Values estimated by a neural network for materials that may not exist.

Na₄LiGa₃H₄N₄ (P2₁/c, #14) was studied in ML-HSE, where its density equals 2.76 g/cm3. GaGe₉SbN₁₂ (P42₁2, #90) was studied in ML-r²SCAN, where its predicted derivative of the smallest direct gap with respect to ln V equals -4.45 eV. TiCu₄Pd₂ (P4₂/mnm, #136) was studied in ML-r²SCAN, where its real relative permittivity (n² − k²) at 633 nm equals -3.3. Sr₂PdSe₃ (Immm, #71) was studied in ML-r²SCAN+rVV10, where its volume per atom equals 26.7 Å3/atom.